tetragonal La6Ge3N2 [#139] was studied in ML-DFT-HSE06, where its estimated band gap equals 0.00 eV.

Within ML-DFT-r2SCAN, a (110)-oriented cubic Tc2ZnB6 surface [#221] is found to have a work function φ of 4.71 eV.

P63mc BeO(10-10) on F-43m AlAs(111)A was studied in ML-r2SCAN+rVV10 (remark: this method failed a lab check), where its ideal work of separation (W_sep) equals 0.90 J m-2.

triclinic C30H30N4O8 [#2] was studied in ML-r2SCAN and r2SCAN+rVV10, where its static dielectric constant equals 4.16.